Rough figures, taken from calculations and perturbed at random

We ran approximate r2SCAN on interstitial Ni with charge +1 in CdTe (zinc-blende, unpaired electrons: 1) (remark: The search reached its limit of time before it had tried every likely hop, so a lower path is likelier than usual) and found that its long-range migration barrier (in all three dimensions) is 0.61 eV.
When interstitial Pd in the 0 charge state in MoS2 in P63/mmc (bulk 2H) is calculated with approximate HSE06, the migration enthalpy (within the (0 0 1) plane) is 0.89 eV.